Rough figures, taken from calculations and perturbed at random.

Q: What is the approximate HSE06 binding energy (energy released on pairing) for (Se_S-W_Mo)[0] formed from Se_S[0] + W_Mo[0] for S-site Se adjacent to Mo-site W in 2H-molybdenum disulphide? A: -0.04 eV.
Method: approximate HSE06 + spin-orbit coupling; property: change in electron Schottky barrier height; structure: a substitutional antimony impurity at the amorphous-Ti₀.₅₀Si₀.₅₀-on-Si contact (sample 7, atomic plane 1, Si site 1, first shell of 3 Ti and 3 Si); value: -0.22 eV.
Within approximate HSE06, the binding energy (energy released on pairing) for Fermi level in the middle of the gap for C-site B adjacent to C-site Cl in 4H-silicon carbide comes to 1.50 eV.
Within approximate HSE06, the binding energy (energy released on pairing) for neutral defects for a substitutional Al dopant adjacent to an interstitial H atom in diamond (carbon) comes to about 3.70 eV.
The activation energy for diffusion that approximate r2SCAN assigns to diffusion of the Re_Pt-Vac_Pt complex in fcc platinum is about 3.6 eV.
Modelling N on O's site next to interstitial F in monoclinic ZrO2 (P21/c) (remark: N_O–F_i(0) can rearrange into a lower defect; N_O–F_i can rearrange into a lower defect) with approximate r2SCAN, one finds that the E(2-/0) - E_VBM is about 1.49 eV.
At the approximate r2SCAN level, the ΔE_seg (GaAs bulk → interface) for Sc in place of Ga or In at the interface of In0.25Ga0.75As on GaAs(001) (1.56×10¹⁴ per cm²) is -0.22 eV.
As for Ga-site B adjacent to Ga-site Cu in zinc blende gallium arsenide (F4̄3m), the binding energy (energy released on pairing) for neutral defects with approximate HSE06 comes out at about -0.35 eV.
The approximate r2SCAN number for the vacancy formation energy (Evf) of diffusion of the Sn_Ta-Vac_Ta complex in bcc tantalum is 2.92 eV.
Property: valence band offset Ev(Si₀.₅Ge₀.₅) − Ev(Si); system: the Si₀.₅Ge₀.₅/Si(110) interface (remark: the alloy is an ordered stand-in); approximate HSE06 value: 0.44 eV.
The upper bound on the 3D migration barrier for interstitial S (Sᵢ) diffusion in rock salt magnesium oxide (q = +2), according to approximate r2SCAN, is about 0.0 eV.
For the energy of segregation from the silicon interior to the interface of substitutional In on Ge or Si sites at the Si₀.₇₅Ge₀.₂₅/Si(001) interface (0.84×10¹⁴ per cm²) (remark: the alloy is an ordered stand-in), approximate r2SCAN yields about -0.13 eV.
The E(2+/3+) - E_VBM that approximate HSE06 assigns to C on Si's site next to F on C's site in 4H-SiC (P63mc) is about 0.87 eV.
With the approximate HSE06 functional, the E_CBM - E(3-/2-) for Si-site C adjacent to an interstitial F atom in low quartz (silica) (remark: some electrons of C_Si–F_i(-3) may be the host's own; C_Si–F_i(-3) may not be converged; C_Si–F_i can rearrange into a lower defect) works out to about 0.5 eV.
The approximate r²SCAN+rVV10 with HSE06 band edges prediction for the valence band offset Ev(film) − Ev(substrate) of Pna21 MgSiN2(100) on P-3m1 SrZn2P2(10-11) is -2.52 eV.
